Surrogate-model predictions

At the ML-r2SCAN+rVV10 level, Tl2PtCl6 (110) covered by La2O2S (0001) shows a separation work of 0.29 J/m².
At the ML-r2SCAN+rVV10 level, P63/mmc Tl(10-11) on P63/mmc Nb2GaC(0001) shows a separation work of 2.33 J/m².
At the ML-r2SCAN+rVV10 level, NdSb (100) covered by CuS (0001) shows a separation work of 1.46 J/m².
At the ML-r2SCAN+rVV10 level, CaSnF6 (11-20) covered by Cu (100) (remark: this method failed a lab check: work of separation) shows a separation work of 0.64 J/m².
According to ML-r2SCAN+rVV10, Pd20Te7 (01-12) covered by Ta2Si (101) has a separation work of 3.61 J/m².
At the ML-r2SCAN+rVV10 level, I4/mcm Cr5B3(101) on Pm-3m HoRh(111) shows a separation work of 4.32 J/m².
According to ML-r2SCAN+rVV10, the interface between Ta (110) and CrB-structured YSi (111) (remark: this method has passed no lab check, and failed one on pairs that react) has an ideal work of separation (W_sep) of 3.16 J/m².
At the ML-r2SCAN+rVV10 level, TiTc (111) covered by Li (110) shows a separation work of 2.22 J/m².
According to ML-r2SCAN+rVV10, K2MgH4 (001) covered by Cu3NbSe4 (100) has a separation work of 0.83 J/m².
At the ML-r2SCAN+rVV10 level, Ca2Ta2O7 (100) covered by ZrC (100) (remark: this method failed a lab check: work of separation) shows a separation work of 1.12 J/m².
According to ML-r2SCAN+rVV10, ScNi2 (100) covered by ScSb (100) has a separation work of 2.2 J/m².
According to ML-r2SCAN+rVV10, HgIn (01-12) covered by Pt3Ge (101) has a separation work of 2.21 J/m².
According to ML-r2SCAN+rVV10, YGe3 (010) covered by WN (0001) has a separation work of 4.6 J/m².
At the ML-r2SCAN+rVV10 level, ZnAl2O4 (110) covered by CuRhO2 (01-12) shows a separation work of 1.44 J/m².
According to ML-r2SCAN+rVV10, Hf3Si2 (100) covered by ScRh3 (111) has a separation work of 4.36 J/m².
According to ML-r2SCAN+rVV10, PtSb (10-10) covered by YIr2 (100) has a separation work of 2.85 J/m².
At the ML-r2SCAN+rVV10 level, Pm-3m MgPd(100) on Pm-3m TbHg(110) shows a separation work of 2.76 J/m².
According to ML-r2SCAN+rVV10, Cu2CdSiTe4 (103) covered by HgIn (10-14) (remark: this method failed a lab check: work of separation) has a separation work of 0.87 J/m².
According to ML-r2SCAN+rVV10, Cmc21 Si2N2O(110) on P2/c Lu2WO6(001) has a separation work of 2.09 J/m².
At the ML-r2SCAN+rVV10 level, CaHCl (001) covered by SrO (100) shows a separation work of 0.42 J/m².
According to ML-r2SCAN+rVV10, cubic La (100) covered by LaRh2 (110) has a separation work of 3.4 J/m².
According to ML-r2SCAN+rVV10, P213 RhSi(100) on P63/mmc Hf3Al3C5(0001) has a separation work of 2.95 J/m².
At the ML-r2SCAN+rVV10 level, Al (110) covered by Ni3Sn4 (100) shows a separation work of 2.78 J/m².
At the ML-r2SCAN+rVV10 level, PdTe (0001) covered by YAg (100) shows a separation work of 3.68 J/m².
At the ML-r2SCAN+rVV10 level, the interface between CuPd (110) and rock salt-structured NbC (001) (remark: this method has passed no lab check, and failed one on pairs that react) shows an ideal work of separation (W_sep) of 2.68 J/m².
According to ML-r2SCAN+rVV10, fcc Co (111) covered by TiSi2 (001) (Cmcm) has a separation work of 3.98 J/m².
At the ML-r2SCAN+rVV10 level, Co2B (101) covered by IrO2 (110) shows a separation work of 2.94 J/m².
At the ML-r2SCAN+rVV10 level, P-3m1 Ag2F(10-10) on P4/mmm SrNb4O6(001) shows a separation work of 2.15 J/m².
According to ML-r2SCAN+rVV10, C2/m Al2O3(100) on Pbca PdSe2(001) has a separation work of 0.42 J/m².
According to ML-r2SCAN+rVV10, V3B4 (001) covered by Cu (111) has a separation work of 3.76 J/m².
At the ML-r2SCAN+rVV10 level, NiTe2 (0001) covered by FeNi (001) shows a separation work of 1.94 J/m².
According to ML-r2SCAN+rVV10, the interface between CuAu (101) and ZrO2 (110) (polar orthorhombic hafnia type) (remark: this method failed a lab check: a work of adhesion's change between two substrates) has an ideal work of separation (W_sep) of 1.21 J/m².